Surrogate-model predictions

## Zr3Al3C5 (0001)/NiAl (110) interface
estimated r2SCAN+rVV10 results
ideal work of separation: 2.98 J/m²

## Pm-3m LaCd(110) on Fm-3m Rh(100)
estimated r2SCAN+rVV10 results
ideal work of separation: 4.1 J/m²